Crystal & Space group & Method & Estimated dE_g/d ln V [eV] \\
\hline
CaYNbVO₆ & Pc & ML-r2SCAN+U & 2.84 \\